Surrogate-model predictions

1. Ru$_4$Si$_3$(001) (Pnma) on ZrMo$_2$(100) (Fd$\bar{3}$m): ML-predicted r2SCAN+rVV10 work of interfacial separation 4.94 J m⁻²
2. Nb$_3$Te$_4$(10$\bar{1}$0) (P6$_3$/m) on NiAs(10$\bar{1}$0) (P6$_3$/mmc): ML-predicted r2SCAN+rVV10 work of interfacial separation 1.22 J m⁻²
3. BiOCl(001) (P4/nmm) on Cu$_3$TaSe$_4$(100) (P$\bar{4}$3m): ML-predicted r2SCAN+rVV10 work of interfacial separation 0.51 J m⁻²
4. Fm-3m TaN(100) on P63/mmc PtSb(10-10): ML-predicted r2SCAN+rVV10 work of interfacial separation 1.33 J m⁻²
5. NiSi$_2$(110) (Fm$\bar{3}$m) on LaMg$_3$(110) (Fm$\bar{3}$m): ML-predicted r2SCAN+rVV10 work of interfacial separation 2.48 J m⁻²
6. Pm-3m TmTl(100) on Im-3 IrAs3(100): ML-predicted r2SCAN+rVV10 (remark: this method failed a lab check: work of separation) work of interfacial separation 3.13 J m⁻²
7. TiRu(100) (Pm$\bar{3}$m) on B$_2$O$_3$(01$\bar{1}$1) (P3$_1$21): ML-predicted r2SCAN+rVV10 (remark: this method failed a lab check: work of separation) work of interfacial separation 1.45 J m⁻²
8. Fm-3m Pb(100) on Cmcm Al2TiO5(011): ML-predicted r2SCAN+rVV10 (remark: this method failed a lab check: work of separation) work of interfacial separation 0.32 J m⁻²
9. Fm-3m Cs2GeF6(111) on P-3m1 ZrS2(0001): ML-predicted r2SCAN+rVV10 work of interfacial separation 0.18 J m⁻²
10. Li(111) (Im$\bar{3}$m) on YB$_6$(111) (Pm$\bar{3}$m): ML-predicted r2SCAN+rVV10 work of interfacial separation 1.35 J m⁻²
11. TaAs(001) (I4$_1$md) on SiTe$_2$(10$\bar{1}$0) (P$\bar{3}$m1): ML-predicted r2SCAN+rVV10 work of interfacial separation 3.18 J m⁻²
12. CaWO$_4$(001) (I4$_1$/a) on NaN$_3$(01$\bar{1}$2) (R$\bar{3}$m): ML-predicted r2SCAN+rVV10 work of interfacial separation 0.57 J m⁻²